ML estimates for possibly hypothetical materials:

Task: estimate the ML-r2SCAN+rVV10 with HSE06 band edges result for a tetragonal TaAs (103)/tetragonal CuGaTe2 (110) Schottky contact (remark: this method failed a lab check).
Answer: barrier height ΦBn 0.78 eV

Q: What does ML-r2SCAN+rVV10 with HSE06 band edges give for a rhombohedral Ni3Se2 (10-11)/cubic BeS (110) Schottky contact (remark: this method failed a lab check)?
A: The barrier height ΦBn is 1.58 eV.

Q: What does ML-r2SCAN+rVV10 with HSE06 band edges give for a tetragonal TaO2 (110)/tetragonal AgInTe2 (001) Schottky contact (remark: this method failed a lab check)?
A: The barrier height ΦBn is 0.42 eV.

Q: What does ML-r2SCAN+rVV10 with HSE06 band edges give for P4/mmm MnPt(001) on R-3m B6P(01-12) (remark: this method failed a lab check)?
A: The barrier height ΦBn is 1.48 eV.

Task: estimate the ML-r2SCAN+rVV10 with HSE06 band edges result for P63/mmc Ti2GaC(0001) on F-43m BP(100) (remark: this method failed a lab check).
Answer: barrier height ΦBn 0.92 eV

Q: What does ML-r2SCAN+rVV10 with HSE06 band edges give for Cmcm TiSi2(001) on I4/mmm Ba4Sb2O(001) (remark: this method failed a lab check)?
A: The barrier height ΦBn is 0.41 eV.

Task: estimate the ML-r2SCAN+rVV10 with HSE06 band edges result for a tetragonal TiAl (101)/orthorhombic Si2CN4 (100) Schottky contact (remark: this method failed a lab check).
Answer: barrier height ΦBn 2.79 eV

Task: estimate the ML-r2SCAN+rVV10 with HSE06 band edges result for a hexagonal NbB2 (10-11)/trigonal Ge3N4 (10-10) Schottky contact (remark: this method failed a lab check).
Answer: barrier height ΦBn 1.73 eV

Q: What does ML-r2SCAN+rVV10 with HSE06 band edges give for a hexagonal Ru (10-11)/cubic CaSe (100) Schottky contact (remark: this method failed a lab check)?
A: The barrier height ΦBn is 0.67 eV.

Task: estimate the ML-r2SCAN+rVV10 with HSE06 band edges result for P63/mcm Hf5Si3(10-10) on Pm-3m KMgF3(100) (remark: this method failed a lab check).
Answer: barrier height ΦBn 2.51 eV

Q: What does ML-r2SCAN+rVV10 with HSE06 band edges give for a cubic Al (100)/cubic CdO (100) Schottky contact (remark: this method failed a lab check)?
A: The barrier height ΦBn is -1.06 eV.

Task: estimate the ML-r2SCAN+rVV10 with HSE06 band edges result for a hexagonal Ti2AlN (0001)/rhombohedral Bi2GeTe4 (0001) Schottky contact (remark: this method failed a lab check).
Answer: barrier height ΦBn -0.41 eV

Q: What does ML-r2SCAN+rVV10 with HSE06 band edges give for I41/amd Mo2N(001) on P-4m2 AlGaAs2(100) [zincblende (110)] (remark: this method failed a lab check)?
A: The barrier height ΦBn is 1.01 eV.

Task: estimate the ML-r2SCAN+rVV10 with HSE06 band edges result for a cubic HfN (100)/monoclinic Ga2O3 (100) Schottky contact, coincidence cell 2 (remark: this method failed a lab check).
Answer: barrier height ΦBn -0.22 eV

Task: estimate the ML-r2SCAN+rVV10 with HSE06 band edges result for an orthorhombic Nb3B4 (001)/rhombohedral ZnGeO3 (0001) Schottky contact (remark: this method failed a lab check).
Answer: barrier height ΦBn 0.06 eV

Task: estimate the ML-r2SCAN+rVV10 with HSE06 band edges result for an orthorhombic NiSi (001)/tetragonal TiS2 (100) Schottky contact (remark: this method failed a lab check).
Answer: barrier height ΦBn 0.40 eV

Task: estimate the ML-r2SCAN+rVV10 with HSE06 band edges result for a cubic MgAu (100)/monoclinic InGa3N4 (010) [wurtzite (11-20)] Schottky contact (remark: this method failed a lab check).
Answer: barrier height ΦBn 0.41 eV

Task: estimate the ML-r2SCAN+rVV10 with HSE06 band edges result for C2/c Cu6Sn5(001) on Fd-3m Ga(100) (remark: this method failed a lab check).
Answer: barrier height ΦBn 0.67 eV

Task: estimate the ML-r2SCAN+rVV10 with HSE06 band edges result for a cubic ErAs (100)/orthorhombic Ba2ZnAs2 (110) Schottky contact (remark: this method failed a lab check; 4f levels left out).
Answer: barrier height ΦBn 0.97 eV

Task: estimate the ML-r2SCAN+rVV10 with HSE06 band edges result for an orthorhombic ScGe (010)/orthorhombic Sb2S3 (100) Schottky contact (remark: this method failed a lab check).
Answer: barrier height ΦBn 0.34 eV

Q: What does ML-r2SCAN+rVV10 with HSE06 band edges give for a tetragonal WSi2 (001)/monoclinic Sb2AsS2 (20-1) Schottky contact (remark: this method failed a lab check)?
A: The barrier height ΦBn is 0.43 eV.

Q: What does ML-r2SCAN+rVV10 with HSE06 band edges give for a tetragonal Zr2Ni (211)/cubic K2S (111) Schottky contact (remark: this method failed a lab check)?
A: The barrier height ΦBn is 0.14 eV.

Task: estimate the ML-r2SCAN+rVV10 with HSE06 band edges result for P63/mmc Mg(0001) on R-3m Ge4As2Te7(0001) (remark: this method failed a lab check).
Answer: barrier height ΦBn -0.02 eV

Task: estimate the ML-r2SCAN+rVV10 with HSE06 band edges result for C2/c Cu6Sn5(100) on P63mc ZnO(10-10), fit 2 (remark: this method failed a lab check).
Answer: barrier height ΦBn 0.11 eV

Task: estimate the ML-r2SCAN+rVV10 with HSE06 band edges result for a tetragonal CuAu (110)/tetragonal Ba2OTe (001) Schottky contact (remark: this method failed a lab check).
Answer: barrier height ΦBn 0.65 eV

Task: estimate the ML-r2SCAN+rVV10 with HSE06 band edges result for a trigonal Ti6O (0001)/rhombohedral Sb2Te3 (0001) Schottky contact (remark: this method failed a lab check).
Answer: barrier height ΦBn -0.27 eV

Q: What does ML-r2SCAN+rVV10 with HSE06 band edges give for a tetragonal HfH2 (101)/orthorhombic KO (111) Schottky contact (remark: this method failed a lab check)?
A: The barrier height ΦBn is 3.28 eV.

Task: estimate the ML-r2SCAN+rVV10 with HSE06 band edges result for I4/m Ti5Te4(110) on I-42d AgInTe2(001) (remark: this method failed a lab check).
Answer: barrier height ΦBn 0.33 eV

Task: estimate the ML-r2SCAN+rVV10 with HSE06 band edges result for a cubic Pt (111)/cubic Cu2O (110) Schottky contact (remark: this method failed a lab check).
Answer: barrier height ΦBn 1.12 eV

Task: estimate the ML-r2SCAN+rVV10 with HSE06 band edges result for a tetragonal NbGa3 (001)/orthorhombic BeO2H2 (001) Schottky contact (remark: this method failed a lab check).
Answer: barrier height ΦBn 2.20 eV

Q: What does ML-r2SCAN+rVV10 with HSE06 band edges give for Pm-3m TiRu(100) on R3m CsGeI3(11-20) (remark: this method failed a lab check)?
A: The barrier height ΦBn is 0.92 eV.

Q: What does ML-r2SCAN+rVV10 with HSE06 band edges give for a hexagonal Be (0001)/rhombohedral RbLuSe2 (0001) Schottky contact (remark: this method failed a lab check)?
A: The barrier height ΦBn is 2.78 eV.